Estimated by a model fitted to DFT

{"formula": "VRh3(111) (Pm-3m)/NbSb2(10-1) (C2/m) interface", "xc": "ML-predicted r2SCAN+rVV10", "ideal work of separation (W_sep) [J m⁻²]": 2.6}